Approximate values from a learned model (not first-principles results)

Ti in P6₃/mmc, dilute-limit Nb incorporation
functional: ML-r2SCAN
enthalpy of dissolution of the solute from its elemental form: 0.39 eV

ClZn₁₁Sb₂₄ in C222, (001) surface
functional: ML-r2SCAN
γ_surf: 0.32 J/m2

NaCd₄Si₂Au₅S₁₂ in P2₁/c, S vacancy
functional: ML-r2SCAN+rVV10 with HSE06 band edges
remark: further charges may be stable
acceptor level (-/0) above Ev: 2.26 eV

CsMg₄P₃ in R-3m
functional: ML-r2SCAN+rVV10
bulk elastic modulus: 43.7 GPa